Compound & Symmetry & System & Method & Remark & Result \\
\hline
Hg0.5Cd0.5Se/Hg0.25Cd0.75S heterojunction, coherently strained to (001)-oriented CdTe & - & - & ML-HSE06 + spin-orbit coupling & this method failed a lab check & Ec(Hg0.25Cd0.75S) - Ec(Hg0.5Cd0.5Se) 0.37 eV \\
VN2 & Pnma & N migration by the vacancy mechanism, charge: -2, path: the easiest & ML-HSE06 on a learned potential's paths & - & activation energy for migration 1.05 eV \\
PuSe2 (plutonium diselenide) & I4/mcm & (110) face & ML-r2SCAN+rVV10 & - & work function 5.09 eV \\
monolayer GeSe on NiSi2(111) & - & - & ML-r2SCAN+rVV10 & - & unrelaxed W_sep 1.09 J/m² \\